Estimated by a model fitted to DFT

baddeleyite-type HfO2, N_O-V_Hf complex / ML-estimated HSE06 (remark: shallow levels aren't counted) / ε(-2/-3) referenced to the valence band edge 3.12 eV